Estimates for ideal, clean interfaces

- hexagonal Hf(10-10)/rhombohedral PdCoO2(01-15) interface: ML-predicted r2SCAN+rVV10 ideal work of separation (W_sep) 4.97 J/m2
- hexagonal Mg(10-10)/orthorhombic Sr2Ge(100) interface: ML-predicted r2SCAN+rVV10 (remark: this method failed a lab check: work of separation) ideal work of separation (W_sep) 0.9 J/m2
- rhombohedral Ti5Al2C3(0001)/zircon-type GdVO4(110) interface: ML-predicted r2SCAN+rVV10 (remark: this method failed a lab check: work of separation) ideal work of separation (W_sep) 2.83 J/m2
- tetragonal Ir3Si(001)/MAX-phase Ti2AlN(0001) interface: ML-predicted r2SCAN+rVV10 ideal work of separation (W_sep) 6.98 J/m2